Machine-learning estimates for real and hypothetical materials (not simulated directly)

| Crystal | Symmetry | System | Functional | Remark | Result |
|---|---|---|---|---|---|
| Cs5AsO | C2/m | - | ML-HSE06 hybrid DFT | - | predicted VBM–CBM gap 0.68 eV |
| In8AsP7 | Pm | interstitial Cl | an ML model of the study of a defect (r²SCAN+rVV10, against HSE06's band edges) | further charges may be stable | defect formation energy E_f (E_F at midgap, most favorable chemical potentials) 2.62 eV |
| SbON | P2_1/c | iron at the nitrogen position (Fe_N), optimal growth conditions for forming the defect | ML-r²SCAN with HSE06 band edges | further charges may be stable | ΔH_f (E_F = E_VBM + E_g/2) 2.39 eV |
| Nb2CaSr3O9 | P-3m1 | - | ML-r2SCAN meta-GGA | - | formation enthalpy -3.20 eV/atom |
| BiZn12Sr6S15O5 | P3m1 | hydrogen at an interstitial site (H_i) | ML-r²SCAN with HSE06 band edges | further charges may be stable | (+1/0) charge transition level above the VBM 1.18 eV |
| InTiSmO5 | P2 | - | ML-r2SCAN meta-GGA | - | average electron effective mass 1.64 m_e |
| monolayer WSi2N4 on Ag(110) | - | - | ML-r²SCAN+rVV10 | - | W_ad (unrelaxed) 0.43 J/m^2 |
| hexagonal Cr2AlC (0001)/monoclinic Cu2GeS3 (010) | - | - | ML-r²SCAN+rVV10 with HSE06 band edges | this method failed a lab check | Schottky barrier Φ_n 0.20 eV |
| Sn2CoLa5 | Pbam | - | ML-r2SCAN meta-GGA | - | K_0 45.4 GPa |
| PbB4O7 | P-1 | - | ML-r2SCAN meta-GGA | - | rigidity modulus 32.2 GPa |
| Al4AgSr2Ge3 | P-4m2 | - | ML-r2SCAN meta-GGA | - | rigidity modulus 26.2 GPa |
| Fd-3m CoCr2O4(100) on Ia-3 Sc2O3(100) | - | - | ML-r²SCAN+rVV10 | this method failed a lab check | work of interfacial separation 2.78 J/m^2 |
| TiAl (101)/NiSi (210) (MnP structure) | - | - | ML-r²SCAN+rVV10 | this method failed a lab check | work of separation (WoS) 3.33 J/m^2 |
| TiGaSbO6 | P4_2nm | - | ML-r²SCAN+rVV10 | - | hole eff. mass 1.66 m_e |
| GaPd2MgSr(116) | I-4m2 | - | ML-RPBE | - | vacuum work function 3.29 eV |
| B2OS2 | P-3m1 | - | ML-r2SCAN meta-GGA | - | orientation-averaged linear expansion coefficient α(300 K) 10.3 ppm/°C |
| Ca9Y2O12 | C2/m | - | ML-r2SCAN meta-GGA | - | static k value 14.9 |
| AlxGa1−xSb (x = 0.4375)/InP heterojunction on InAs0.5P0.5(001) | - | - | ML-HSE06 + SOC | this method failed a lab check | valence band discontinuity ΔE_v (positive if higher in Al0.4375Ga0.5625Sb) 0.92 eV |
| amorphous Sb18Se60S22 | - | - | ML-r²SCAN+rVV10 | a learned potential made the glass | Young's modulus (Y) 14.8 GPa |
| CaCuLaSe3(100) | P2_1/m | from the bulk band edges | ML-r2SCAN meta-GGA | - | E_vac − E_VBM 5.19 eV |
| Sb2Se4S3(001) | Cc | from the bulk band edges | ML-HSE06 hybrid DFT | - | E_vac − E_VBM 5.65 eV |
| BL VSiTe3 | - | - | ML-r²SCAN+rVV10 | this method failed a lab check | interlayer separation energy 0.290 J/m^2 |
| K0.5Na0.5TaO3/Ca0.5Pb0.5Hf0.25Ge0.75O3 on PbZrO3(001) | - | - | an ML model of a dielectric-dependent hybrid + SOC | this method failed a lab check | conduction band discontinuity ΔE_c (positive if higher in Ca0.5Pb0.5Hf0.25Ge0.75O3) 0.30 eV |
| a-SiCaAlON (33.3 at.% Si, 4.1 at.% Ca, 3.7 at.% Al, 24.1 at.% O and 34.7 at.% N) | - | - | ML-r²SCAN+rVV10 | a learned potential made the glass | Young's modulus (Y) 165 GPa |